Predictions of a model fitted to DFT (not first-principles results)

At the ML-r2SCAN+U level, a neutral S vacancy defect (VS) in Fe$_{4}$Sb$_{4}$P$_{2}$S$_{2}$O$_{15}$ in C2/m (at the S-rich extreme) shows a formation energy of 1.7 eV. At the ML-r²SCAN level, a neutral N vacancy defect (VN) in MgSc$_{2}$HfN$_{4}$ in R$\bar{3}$m (at the N-rich extreme) shows a formation energy of 3.5 eV. At the ML-r²SCAN level, a neutral N vacancy defect (VN) in Eu$_{3}$InN in Pm$\bar{3}$m (at the N-rich extreme) shows a formation energy of 2.4 eV. At the ML-r²SCAN level, a neutral vanadium vacancy defect (Va$_{V}$) in V$_{2}$CoGa in F$\bar{4}$3m (at the V-rich extreme) shows a formation energy of 0.9 eV. According to ML-r²SCAN, a neutral W vacancy defect (VW) in K$_{2}$BaHfW$_{2}$O$_{9}$ in P3m1 (at the W-rich extreme) has a formation energy of 2.0 eV. According to ML-r²SCAN, a neutral Si vacancy defect (VSi) in Be$_{4}$AlSi$_{4}$N$_{9}$ in P6$_{3}$ (at the Si-rich extreme) has a formation energy of 10.3 eV. At the ML-r²SCAN level, a neutral Zn vacancy in LaZn3Au2 in Cmmm (Zn-rich) shows a formation energy of 0.8 eV. According to ML-r2SCAN+rVV10, a neutral S vacancy defect (VS) in LiCoPtS$_{4}$ in Imma (at the S-rich extreme) has a formation energy of 2.3 eV. According to ML-r²SCAN, a neutral N vacancy defect (VN) in NaNbN$_{2}$ in I$\bar{4}$2d (at the N-rich extreme) has a formation energy of 3.6 eV. At the ML-r²SCAN level, a neutral N vacancy in Sc3ZnN in R-3c (N-rich) shows a formation energy of 5.1 eV. According to ML-r²SCAN, a neutral Nb vacancy defect (VNb) in LiNbMoB$_{6}$ in P6$_{3}$/mmc (at the Nb-rich extreme) has a formation energy of 3.7 eV. At the ML-r²SCAN level, a neutral Ba vacancy in Ba2Cu(AsO4)2 in P-1 (Ba-rich) shows a formation energy of 10.6 eV.